Crystal & Functional & Remark & Work per unit area to separate the interface into two free surfaces [J/m²] \\
\hline
rhombohedral ZrCl2(0001)/413 MAX phase AlTi4N3(0001) interface, lattice match 2 & ML-r2SCAN+rVV10 & this method failed a lab check & 0.5 \\
trigonal MgI2(0001)/cubic SrMnO3(100) interface & ML-r2SCAN+rVV10 & this method failed a lab check & 0.3 \\
sillenite Bi12GeO20(110)/rhombohedral LiCoO2(0001) interface & ML-r2SCAN+rVV10 & this method failed a lab check & 1.3 \\
α-MoGe2(001)/cubic CdTe(110) interface & ML-r2SCAN+rVV10 & this method failed a lab check & 1.3 \\
cubic YSe(100)/orthorhombic Sn2S3(101) interface & ML-r2SCAN+rVV10 & this method failed a lab check & 1.1 \\
tetragonal TeO2(100)/pyrochlore Ca2Nb2O7(110) interface & ML-r2SCAN+rVV10 & this method failed a lab check & 0.9 \\
trigonal Te(10-10)/rhombohedral BaTiF6(11-20) interface & ML-r2SCAN+rVV10 & this method failed a lab check & 0.2 \\
Fm-3m HoAs(100) on R3m MoS2(0001) & ML-r2SCAN+rVV10 & this method failed a lab check & 0.5 \\
bcc V(100)/tetragonal Si3Ge(210) [diamond structure (310)] interface & ML-r2SCAN+rVV10 & this method failed a lab check & 4.0 \\
hexagonal Nb3S4(10-10)/tetragonal AgInS2(110) interface & ML-r2SCAN+rVV10 & this method failed a lab check & 1.2 \\
Ccce AuSn4(001) on Immm Rb2PtS2(001) & ML-r2SCAN+rVV10 & this method failed a lab check & 0.4 \\
hexagonal Zr(10-11)/orthorhombic PtO2(110) interface & ML-r2SCAN+rVV10 & this method failed a lab check & 7.0 \\
wurtz-stannite Cu2ZnSiS4(010)/hexagonal LiO(10-10) interface & ML-r2SCAN+rVV10 & this method failed a lab check & 0.3 \\
orthorhombic MoO3(100)/trigonal SrBr2(0001) interface, lattice match 2 & ML-r2SCAN+rVV10 & this method failed a lab check & 0.1 \\
Fm-3m Rh(100) on F-43m SiC(100) & ML-r2SCAN+rVV10 & this method failed a lab check & 5.3 \\
cubic SrF2(110)/cubic Rb2TeCl6(110) interface, lattice match 2 & ML-r2SCAN+rVV10 & this method failed a lab check & 0.3 \\
rhombohedral Sb2TeSe2(0001)/enargite-type Cu3PSe4(110) interface & ML-r2SCAN+rVV10 & this method failed a lab check & 0.3 \\
orthorhombic ScAlN2(110) [wurtzite (10-10)]/cubic YPd3(100) interface & ML-r2SCAN+rVV10 & this method failed a lab check & 2.6 \\
cubic BaTe(100)/fluorite-type NiSi2(110) interface, lattice match 2 & ML-r2SCAN+rVV10 & this method failed a lab check & 0.6 \\
orthorhombic Cu2GeTe3(010)/cubic HoTl(100) interface & ML-r2SCAN+rVV10 & this method failed a lab check & 2.6 \\
tetragonal V3B2(100)/tetragonal CsN3(110) interface & ML-r2SCAN+rVV10 & this method failed a lab check & 1.4 \\
hexagonal Zr5Ge3(10-10)/chalcopyrite-type CuPN2(101) interface & ML-r2SCAN+rVV10 & this method failed a lab check & 3.9 \\
rock-salt PaAs(100)/orthorhombic PtO2(100) interface & ML-r2SCAN+rVV10 & this method failed a lab check & 4.8 \\
hexagonal GaN(10-10)/orthorhombic MoO3(100) interface & ML-r2SCAN+rVV10 & this method failed a lab check & 0.5 \\